Crystal; Symmetry; Case; Functional; Remark; Result
Sr2HfO4; I4/mmm; -; ML-r²SCAN0; -; low-frequency dielectric constant 37.0
NaRhTe2; P-3m1, no. 164; point defect H_i, at the allowed chemical potentials that minimize its formation energy; ML-r²SCAN with HSE06 band edges; further charges may be stable; formation energy with the Fermi level at midgap 1.75 eV
Al3Sc (111) on an A-type sesquioxide-type La2O3 (0001) substrate; -; -; ML-r²SCAN+rVV10; this method failed a lab check; work of separation 1.08 J m⁻²
Cu (111) on an orthorhombic perovskite-type CaTiO3 (100) substrate; -; -; ML-r²SCAN+rVV10 with HSE06 band edges; -; ΦBn 0.21 eV
Cs2Bi2(Te4O10)(TeO3)2; P-1, no. 2; -; ML-r2SCAN; -; effective mass (holes) 4.4 m_e
WRh4Al3; Pmmm, no. 47; -; ML-r2SCAN; -; bulk modulus B 237 GPa
In0.25Al0.75Sb–GaSb heterointerface on InP(001); -; -; ML-HSE06 with spin–orbit coupling; this method failed a lab check; electron barrier from In0.25Al0.75Sb into GaSb 0.07 eV
Ba8Lu6RuO18; P42/m, no. 84; -; ML-r2SCAN; -; me* 2.71 m_e